Surrogate-model predictions

When Ta (110)/NbSi2 (0001) is calculated with surrogate r²SCAN+rVV10, the work of separation is 5.15 J/m². When Mo3B2 (201)/NbO (110) is calculated with surrogate r²SCAN+rVV10, the work of separation is 3.36 J/m². We ran surrogate r²SCAN+rVV10 on Nb5B6 (010)/InGaP2 (112) [zincblende (110)] (remark: this method failed a lab check: work of separation) and found that its work of separation is 3.05 J/m². When I4/mcm W2B(001) on Fm-3m Pt(100) is calculated with surrogate r²SCAN+rVV10, the work of separation is 6.74 J/m². We ran surrogate r²SCAN+rVV10 on TiB2 (10-11)/CoSn2 (101) and found that its work of separation is 2.21 J/m². When NiS (11-20)/Mo2B (001) is calculated with surrogate r²SCAN+rVV10, the work of separation is 3.46 J/m². When the Au (001)/Ta2O5 (110) interface is calculated with surrogate r²SCAN+rVV10 (remark: this method failed a lab check: a work of adhesion's change between two substrates), the work of separation is 0.78 J/m². We ran surrogate r²SCAN+rVV10 on Ti2O (10-10)/LaZn5 (10-10) and found that its work of separation is 3.32 J/m². We ran surrogate r²SCAN+rVV10 on P-3m1 ThCu2P2(10-11) on P-3m1 BaMg2As2(0001) and found that its work of separation is 1.03 J/m². When P-3m1 TiSe2(0001) on Pm-3n Nb3Pt(111) is calculated with surrogate r²SCAN+rVV10, the work of separation is 2.58 J/m². We ran surrogate r²SCAN+rVV10 on Ti2GaC (0001)/Ti2O (0001) and found that its work of separation is 4.71 J/m². When VRh3 (111)/Ba3P2O8 (0001) is calculated with surrogate r²SCAN+rVV10 (remark: this method failed a lab check: work of separation), the work of separation is 0.86 J/m². We ran surrogate r²SCAN+rVV10 on NiS (11-20)/XeF2 (101) (remark: this method failed a lab check: work of separation) and found that its work of separation is 0.3 J/m². When Cu2WS4 (001)/cubic C (110) is calculated with surrogate r²SCAN+rVV10, the work of separation is 0.31 J/m². We ran surrogate r²SCAN+rVV10 on Pt (111)/MnPt (110) and found that its work of separation is 4.24 J/m². When PbTi3O7 (001)/CuInS2 (101) is calculated with surrogate r²SCAN+rVV10, the work of separation is 0.62 J/m².